Rough figures, taken from calculations and perturbed at random.

The approximate DFT (r2SCAN) number for the energy change on moving the impurity from bulk germanium to the interface of F as an interstitial at the interface of Ge on Si(001) (1.69×10¹⁴ per cm²) is 0.00 eV.
Using approximate DFT (r2SCAN), we find that the impurity segregation energy (interface minus bulk Si₀.₂₅Ge₀.₇₅) for B_Ge or B_Si at the Ge/Si₀.₂₅Ge₀.₇₅(001) heterointerface (1.59·10¹⁴ at./cm²) (remark: the alloy is an ordered stand-in) is -0.08 eV.
With exchange and correlation described by approximate DFT (r2SCAN), the impurity segregation energy (interface minus bulk In₀.₅Ga₀.₅As) for O replacing As or P at the interface of In₀.₅Ga₀.₅As grown on InP(001) (1.43·10¹⁴ at./cm²) is about -0.29 eV.
The approximate hybrid DFT (HSE06) result for the energy change on moving the impurity from bulk silicon to the interface of F as an interstitial at the interface of Si0.5Ge0.5 on Si(110) (1.19×10¹⁴ per cm²) (remark: the alloy is an ordered stand-in) is -0.04 eV.
Our approximate DFT (r2SCAN) estimate of the impurity segregation energy (interface minus bulk In₀.₅Ga₀.₅P) for Mg in place of Al, Ga or In at the interface of In0.5Al0.5P on In0.5Ga0.5P(001) (0.78×10¹⁴ per cm²) is about 0.0 eV.
Note on Te in place of Ge or Si at the interface of Ge on Si(001) (1.69×10¹⁴ per cm²): energy change on moving the impurity from bulk silicon to the interface with approximate DFT (r2SCAN) is about 0.0 eV.
Estimated impurity segregation energy (interface minus bulk Si₀.₅Ge₀.₅) for indium substituted for germanium or silicon at the interface of Si₀.₅Ge₀.₅ grown on Si(001) (1.69·10¹⁴ at./cm²) (remark: the alloy is an ordered stand-in) (approximate hybrid DFT (HSE06)): 0.07 eV.
Estimated impurity segregation energy (interface minus bulk GaSb) for selenium substituted for antimony at the interface of InAs grown on GaSb(001) (1.33·10¹⁴ at./cm²) (approximate DFT (r2SCAN)): about -0.2 eV.
Q: What is the approximate hybrid DFT (HSE06) impurity segregation energy (interface minus bulk Si₀.₅Ge₀.₅) for tin substituted for germanium or silicon at the interface of Si₀.₅Ge₀.₅ grown on Si(111) (1.95·10¹⁴ at./cm²) (remark: the alloy is an ordered stand-in)? A: about -0.09 eV.
Approximate hybrid DFT (HSE06) predicts the energy change on moving the impurity from bulk silicon to the interface for C in place of Si at the interface of GaP on Si(001) (1.69×10¹⁴ per cm²) to be -0.4 eV.
Question: For selenium substituted for arsenic at the interface of In₀.₂₅Ga₀.₇₅As grown on GaAs(001) (0.78·10¹⁴ at./cm²), what is the impurity segregation energy (interface minus bulk GaAs) in approximate DFT (r2SCAN)? Answer: -0.2 eV.
